All values below are estimates from a machine-learned model of what the named method would give, not calculations or measurements. Some random noise has been added.

Within surrogate r2SCAN, the interfacial work of separation (both surfaces relaxed, impurity retained by the one that binds it more strongly) for δ-MoN-type MoN(10-11) coated with W(110), with F at 0.67 monolayer coverage at the boundary (remark: not checked against measurements) comes to 1.1 J/m2.
The pairing energy (isolated neutral defects minus neutral pair, positive if bound) for the Pt_Ge substitutional defect immediately neighbouring one Zr atom in place of a host Si atom in SiGe, according to surrogate HSE06, is about 1.1 eV.
The surrogate HSE06 value of the binding energy for Y2O3 with the Ta_i defect sitting right next to the S interstitial (remark: all defects neutral) is 5.8 eV.
Surrogate r2SCAN puts the relaxed work of separation (impurity left on the energetically preferred surface) for WSi2(001) (molybdenum disilicide structure) coated with Ag(111), with O at a dose of 6.1e14 cm^-2 at the boundary (remark: not checked against measurements) at about 0.6 J/m².
Estimated binding energy (energy released when two neutral defects form a neutral pair) for the Zr-on-Si substitution directly beside Y at a site normally held by Si in SiGe (surrogate HSE06): about 1.6 eV.
Surrogate r2SCAN predicts the relaxed work of separation for Sn(100) on Ti-ended Ti2GaC(0001) (211 MAX structure) with H at a dose of 8.2e14 cm^-2 between them (remark: not checked against measurements) to be about 1.2 J/m2.
Density functional theory with surrogate HSE06 puts the binding energy (energy released when two neutral defects form a neutral pair) for Te at a site normally held by Ge adjacent to a substitutional Cr atom in Ge at about 1.8 eV.
Estimated binding energy (neutral pair relative to its separate neutral parts, positive if bound) for the nearest-neighbour configuration of the B_Hf substitutional defect and the Mo_i defect in monoclinic HfO2 (surrogate HSE06): 5.7 eV.
For the Pb(111)/V-ended V2AlC(0001) (211 MAX structure) interface after the addition of 1.1e15 atoms/cm² of H (remark: this method has passed no lab check, and failed one on pairs that react), the surrogate r2SCAN+rVV10 work of adhesion (energy per area to part the interface into relaxed surfaces, leaving the impurity where the energy is lower) is about 1.1 J/m².
What does surrogate r2SCAN give for the dopant segregation energy (best interface site relative to the semiconductor interior, negative if the interface is preferred) of TiPt8 (relaxed from COD 1522696) on Si(110) with substitutional P at the interface (remark: an idealized interface)? -0.4 eV.
Next is a single Se atom replacing Si at the ZrB12 (relaxed from COD 8100741)/Si(110) interface (remark: an idealized interface), where surrogate r2SCAN puts the interfacial segregation energy (energy at the preferred interface site, taking the semiconductor interior as zero) at -1.2 eV.
